Surrogate-model predictions

| Formula | Space group | Case | Method | Result |
|---|---|---|---|---|
| Cu2O | - | mobile interstitial P with charge +1, cuprite | ML-predicted r2SCAN | energy barrier for diffusion (excluding formation) 0.84 eV |
| HfO2 | P21/c | C_int [+2], monoclinic | ML-predicted r2SCAN | activation energy for migration 1.37 eV |
| LiTaO3 | R3c | interstitial Pd atom [+1], rhombohedral | surrogate r2SCAN | energy barrier for diffusion (excluding formation) 1.22 eV |
| InP | - | interstitially diffusing Hf carrying total charge +1, zinc-blende | ML-predicted r2SCAN | migration energy 1.46 eV |
| Ge | Fd-3m | tellurium hopping via vacancies, diamond-cubic, on Ge's site, paired with a vacancy of Ge, charge +2 | surrogate r2SCAN | diffusion barrier 1.39 eV |
| GaN | P63mc | +1 state of As atom at an interstitial site, wurtzite | surrogate r2SCAN | migration enthalpy 1.08 eV |
| 3C-SiC | - | F interstitial, q = +1 | ML-predicted HSE06 | migration enthalpy 2.73 eV |
| zinc-blende ZnTe | - | interstitial Fe in charge state 0 | surrogate HSE06 | migration energy 0.55 eV |
| fluorite CaF2 | - | Be_i in the +2 charge state | ML-HSE06 | energy barrier for diffusion (excluding formation) 0.94 eV |
| bulk 2H-WSe2 | - | Mo interstitial carrying total charge +1 | ML-estimated HSE06 | migration enthalpy 1.37 eV |
| ZnO | P63mc | +3 state of mobile interstitial Pt, wurtzite | ML-estimated HSE06 | migration energy 1.23 eV |
| LaAlO3 | R-3c | interstitial As atoms, q = +1, rhombohedral | ML-HSE06 | diffusion barrier 1.38 eV |
| zinc-blende AlAs | - | Sn_i in charge state +2 | ML-predicted r2SCAN | migration barrier 1.4 eV |
| hafnon, HfSiO4 | - | mobile interstitial Ni, q = +1 | ML-estimated r2SCAN | rate-limiting migration barrier 0.45 eV |
| AlN | P63mc | Mn(i) [+1], wurtzite | estimated r2SCAN | long-range migration barrier 2.64 eV |
| zircon, ZrSiO4 | - | In interstitial carrying total charge +1 | surrogate r2SCAN | long-range migration barrier 0.18 eV |
| NiSi | Pnma | Al on Si moving with a neighbouring V_Si, orthorhombic | estimated r2SCAN | migration enthalpy 1.67 eV |
| InGaZnO4 | - | Nb_int [+3], ordered crystalline | surrogate r2SCAN | rate-limiting migration barrier 1.16 eV |
| anatase TiO2 | - | Te(i) in charge state +2 | estimated r2SCAN | energy barrier for diffusion (excluding formation) 1.12 eV |
| rock-salt MgO | - | substitutional Y on the Mg sublattice diffusing with a Mg vacancy carrying total charge -1 | estimated r2SCAN | migration enthalpy 2.81 eV |
| Au | - | Mg(Au) diffusing via V(Au), fcc | ML-estimated r2SCAN | migration barrier 0.62 eV |
| Sc2O3 | Ia-3 | W_int, q = +2, bixbyite | ML-predicted r2SCAN | migration barrier 2.31 eV |
| ZnSe | F-43m | vacancy-assisted F on Se sites (with V_Se), q = +3, zinc-blende | ML-estimated r2SCAN | hopping barrier for long-range diffusion 1.51 eV |
| SrTiO3 | I4/mcm | F in interstitial configuration, q = +1, tetragonal | ML-predicted r2SCAN | migration barrier 1.72 eV |